A fitted model's guesses for possibly hypothetical materials

| Formula | Symmetry | Case | Functional | Remark | Result |
|---|---|---|---|---|---|
| orthorhombic SnCu$_{4}$ZnZr$_{6}$ | Cmmm | - | ML-r2SCAN meta-GGA | - | mean linear CTE at 300 K 11.0 ppm/K |
| Pt$_{3}$Al/a-ZrO$_{2}$ gate stack, interfacial oxygen 7 nm⁻² | - | - | ML-r2SCAN meta-GGA | a learned potential made the glass | unrelaxed work of separation 3.49 J/m² |
| orthorhombic Sn$_{7}$NiHf$_{14}$Sr$_{10}$ | Pmn2$_{1}$ | - | ML-r2SCAN meta-GGA | - | unscreened plasma frequency 1.56 eV |
| monoclinic Bi$_{2}$Ni$_{6}$Al$_{9}$La | Pm | Al–Ni exchange defect, charge: 0 | ML-r2SCAN meta-GGA | - | total energy change on exchanging the positions of two nearby atoms 1.50 eV |
| triclinic PuCrSr$_{2}$O$_{6}$ | P$\bar{1}$ | - | ML-r²SCAN+rVV10 | - | m$_{h}$* 5.5 m₀ |
| Zr$_{3}$GeO$_{8}$ (001)/AlGaN$_{2}$ (010) [wurtzite (10-10)] stack, fit 2 | - | - | ML-r²SCAN+rVV10 with HSE06 band edges | - | valence band offset E$_{v}$(Zr$_{3}$GeO$_{8}$) − E$_{v}$(AlGaN$_{2}$) -1.64 eV |
| tetragonal TiLi$_{2}$P$_{2}$ | I4$_{1}$/acd | $\mathrm{Vac_{P}}$ (q = 0), P-rich | ML-r2SCAN meta-GGA | - | E$_{form}$ 2.88 eV |
| rhombohedral In$_{3}$Nb$_{12}$Ta | R$\bar{3}$m | - | ML-r2SCAN meta-GGA | - | bulk modulus K 166 GPa |